Estimates, from a fitted model

# ML-estimated elastic constant C12 [GPa]; ML-estimated Debye temperature [K]; ML-estimated room-temperature thermal conductivity [W m⁻¹ K⁻¹]; ML-estimated volume per atom [Å³]
AgAl0.02Ga0.98S2, 57 254 1.2 21.3
La0.6Y0.4B6.09, 37.3 776 77 9.98
AlInO3, 157 605 14 10.66
P0.99Ge0.01, 12.3 319 16 20.8
cubic Ti0.25Nb0.75C0.91 (Fm-3m), 125 814 44 10.97
KRbH4S, 9.3 228 1.5 19.41
Mg0.95Mn0.05Zn2, 45.3 340 35 16.35
CF2OY, 53 378 2.8 13.32
Be1.6Sr0.4SiO4, 97 741 5.4 10.03